Within ML-r2SCAN shifted to the HSE06 gap, orthorhombic Au₆H₄₅K₁₅Mo₄ (Pmn2₁, orthorhombic) is found to have a photon energy hν at the 10 per micron onset of direct absorption of 3.91 eV.
orthorhombic Ga₆Mo₅Ni (Immm, orthorhombic) was studied in ML-r²SCAN, where its DOS(E_F) (with SOC) equals 0.545 per eV per atom.
C16H13SeO3S (P-1) was studied in ML-r2SCAN+rVV10, where its E(VB) − E(VB−1) equals 0.256 eV.
Ra2V3Br8 (C2/m) was studied in ML-r2SCAN+U+rVV10 shifted to the HSE06 gap, where its birefringence in the long-wavelength limit equals 0.0267.
monoclinic C₂F₄O₂ (P2₁/c, monoclinic) was studied in ML-r2SCAN+rVV10, where its estimated minimum vertical gap between the valence and conduction bands equals 7.51 eV.
Within ML-r²SCAN, rhombohedral Na₈O₆Pt (R3̄, rhombohedral) (at a temperature of 300 K) is found to have a lattice thermal conductivity κ_L of 3.7 W m⁻¹ K⁻¹.
Within ML-r2SCAN shifted to the HSE06 gap, Sr3BeAl2F14 (C2) is found to have a birefringence in the long-wavelength limit of 0.0059.
Within ML-r²SCAN, Lu2SiN (R-3m) is found to have a ρ·λ of 20.5 ×10⁻¹⁶ Ω m².
Within ML-r2SCAN+rVV10, KGaSb (P3m1) is found to have a Debye temperature from the first moment of the phonon density of states of 220 K.
orthorhombic GaMg₂Sr₅ (Pbam, orthorhombic) was studied in ML-r²SCAN, where its reflectance at 550 nm equals 60.5 %.
Within ML-r²SCAN, tetragonal Ga₅NiPd₄ (P4/mmm, tetragonal) is found to have a B of 157 GPa.
Within ML-r²SCAN, rhombohedral Lu₂O₁₂S₃ (R3̄c, rhombohedral) is found to have an ω_LO,max at Γ of 1293 1/cm.